Surrogate-model predictions

ML-predicted r2SCAN+rVV10 predicts that R3c BiFeO3(11-20) on R-3c LaAlO3(10-14) has an ideal work of separation of 3.27 J m⁻².
ML-predicted r2SCAN+rVV10 predicts that Al(001) on BaF2(111) (fluorite structure) (remark: this method failed a lab check: a work of adhesion's change between two substrates) has an ideal work of separation of 0.49 J m⁻².
ML-predicted r2SCAN+rVV10 predicts that perovskite CaSnO3 (001)/double perovskite Ca3WO6 (010) has an ideal work of separation of 2.64 J m⁻².
ML-predicted r2SCAN+rVV10 predicts that body-centered tetragonal In (110)/orthorhombic KAs (001) (remark: this method failed a lab check: work of separation) has an ideal work of separation of 0.47 J m⁻².
ML-predicted r2SCAN+rVV10 gives Fm-3m KCl(100) on Pn-3m Ag2O(100) an ideal work of separation of 0.63 J m⁻².
ML-predicted r2SCAN+rVV10 gives cubic YMg (100)/orthorhombic YCuS2 (100) (remark: this method failed a lab check: work of separation) an ideal work of separation of 1.39 J m⁻².
ML-predicted r2SCAN+rVV10 predicts that fluorite-type NiSi2 (111)/hexagonal Zr5Ge3 (10-10) has an ideal work of separation of 3.4 J m⁻².
ML-predicted r2SCAN+rVV10 gives trirutile MgTa2O6 (100)/rhombohedral IrF3 (10-11) an ideal work of separation of 1.26 J m⁻².